Values estimated by a neural network for real and hypothetical materials (not first-principles results)

SrIn2As2 in P2/m, (110) surface by ML-DFT (r2SCAN) -> surface energy 0.58 J/m2
Ni12As5 in R32, (11-23) surface by ML-r2SCAN+rVV10 -> surface energy 1.65 J/m2
CuTeSe in P213, no. 198, (2 1 0) surface by ML-r2SCAN+rVV10 -> surface energy 0.44 J/m2
Ni4Zn9 in I-43m, no. 217, (1 0 0) surface by ML-DFT (r2SCAN) -> surface energy 1.50 J/m2
Rb6As3SeS2 in Pmc21, (101) surface by ML-r2SCAN+rVV10 -> surface energy 0.31 J/m2
CdZnS2 in P-4m2, (112) surface by ML-DFT (r2SCAN) -> surface energy 0.48 J/m2
Sr5O(O2)4 in C2/m, no. 12, (1 1 0) surface by ML-DFT (r2SCAN) -> surface energy 0.66 J/m2
RbTh2P3 in P-3m1, no. 164, (0001) surface by ML-r2SCAN+rVV10 -> surface energy 0.61 J/m2
Ca3GeO5 in P4/ncc, no. 130, (1 0 1) surface by ML-DFT (r2SCAN) -> surface energy 1.04 J/m2
Na2Sr2MnAlAs4 in P21, no. 4, (1 0 0) surface by ML-DFT (r2SCAN) -> surface energy 0.53 J/m2
CaHg3As6O18Br2 in P1, no. 1, (0 0 1) surface by ML-DFT (r2SCAN) -> surface energy 0.15 J/m2
La2P4O13 in C2/c, no. 15, (1 1 -3) surface by ML-DFT (r2SCAN) -> surface energy 0.58 J/m2
Na7MgBi in P3m1, no. 156, (11-20) surface by ML-r2SCAN+rVV10 -> surface energy 0.31 J/m2
Sc3Ru2In3 in P-62m, no. 189, (10-10) surface by ML-DFT (r2SCAN) -> surface energy 1.27 J/m2
Sc5Ni2Ge in I4/mcm, (001) surface by ML-DFT (r2SCAN) -> surface energy 1.24 J/m2
C10H12O4 in P21/c, (010) surface by ML-r2SCAN+rVV10 -> surface energy 0.14 J/m2